Values estimated by a neural network for materials that may not exist (not simulated directly)

ML-r2SCAN and HSE06 run on LaGd6BO12 (Cmc21) finished: max. longitudinal piezo voltage constant g = 30 mV m/N
ML-r2SCAN+rVV10 run on KPaP2 (R-3m) finished: me* in the ab plane = 7 m0
ML-DFT (r2SCAN) run on Sc6Co15Si7 (R-3m) finished: density ρ = 6.3 g/cm^3
ML-DFT (r2SCAN) run on Sr3PtAu (#12) finished: T_vis of a 10 nm film = 51 %
ML-r2SCAN+U shifted to the HSE06 gap run on Rb2CeCrFe2Br12 (#2) finished: refractive index extrapolated to infinite wavelength = 1.8
ML-r2SCAN+rVV10 shifted to the HSE06 gap run on Cs2Si3 (Fmmm) finished: n at 589 nm = 3.2
ML-r2SCAN+U run on MgTiMn3AlO9 (#58) finished: maximum local magnetic moment = 3.5 μ_B
ML-r2SCAN with HSE06's shift run on amorphous Zr/Al-doped HfO2 (11 cation % Zr and 6 cation % Al) (remark: a learned potential made the glass; this method failed a lab check) finished: refractive index n at λ = 633 nm = 2.09
ML-r2SCAN+rVV10 and r2SCAN run on Ag2HgSiTe2S2 (C2) finished: maximum longitudinal piezoelectric modulus e = 0.6 C m⁻²
ML-DFT (r2SCAN) run on La3Au4Sn4 (Immm) finished: imaginary dielectric function ε2 (interband only) at 1 eV = 27
ML-DFT (r2SCAN) run on Fe4Ag5GeIr2 (#10) finished: P(EF) = -25 %
ML-r2SCAN+rVV10 run on GeSeTe (Pmm2) (remark: probably metallic, and in good metals electrons carry most of the heat) finished: lower limit of lattice thermal conductivity = 0.35 W/mK
ML-DD-RSH-CAM run on Ag2GeS3 (#36), point defect Ga_Ge (remark: further charges may be stable) finished: (0/−) level's depth below the conduction band minimum = 1.6 eV
ML-r2SCAN shifted to the HSE06 gap run on Li2MnSnSe4 (Pna21) finished: direct contribution to the absorption coefficient at 589 nm = 0 per μm
ML-DFT (r2SCAN) run on Ni2ZnIn2 (#164) finished: formation energy with SOC = -0.2 eV per atom
ML-DFT (r2SCAN) run on thallous oxide (Tl2O) (#225) finished: electron Fröhlich parameter αe = 0.5
ML-DFT (r2SCAN) run on Ag3SbCd2O6 (#12), calculated at 300 K finished: κph = 6 W/mK
ML-r2SCAN+rVV10 shifted to the HSE06 gap run on SrBr2·6H2O (P321) finished: E_onset (direct absorption, α = 10/μm) = 6.7 eV
ML-DFT (r2SCAN) run on YCdAsO (#129), calculated at 300 K finished: phonon frequency at which cumulative κ_lat reaches 50% of the total = 72 1/cm
ML-r2SCAN+U run on Na2Ni5O10 (#12) finished: Curie-Weiss temperature θCW = -12 K
ML-DFT (r2SCAN) run on Ti2RuMg3 (#166) finished: net spin moment = 0.01 μB per atom
ML-DFT (r2SCAN) run on YCoP (I41md) finished: intensity reflection coefficient at 550 nm = 51 %
ML-DFT (r2SCAN) run on Rb3Tl3PbS8 (#166) finished: r2SCAN-calculated gap in the absence of spin-orbit effects = 0.9 eV
ML-DFT (r2SCAN) run on Pt2Pd3AgGe4 (#115) finished: bulk modulus −V(∂P/∂V) = 145 GPa
ML-DFT (r2SCAN) run on AgCoS2 (#166) finished: stiffness matrix element C11 = 160 GPa
ML-DFT (r2SCAN) run on SrY2Tb9 (#166) finished: imaginary dielectric function ε2 (interband only) at 1 eV = 32
ML-r2SCAN+U run on SnNiO4 (#109) finished: imaginary dielectric function ε2 (interband only) at 5 eV = 3.1
ML-r2SCAN+rVV10 run on La3HfBi5 (#193) finished: imaginary dielectric function ε2 (interband only) at 5 eV = 10
ML-DFT (r2SCAN) run on ZnCoNi (#129) finished: magnitude of the spin polarisation of the Fermi-level density of states = 40 %
ML-r2SCAN+U run on BaLaMnSnO6 (#8), calculated at 300 K finished: lattice heat diffusivity = 1.3 mm²/s
ML-r2SCAN+rVV10 run on Si10H10CuN2O4 (#2) finished: energy offset ΔE to the next same-spin valence band = 0.23 eV
ML-DFT (r2SCAN) run on ScIn2 (#194) finished: largest principal value of ωp = 3.2 eV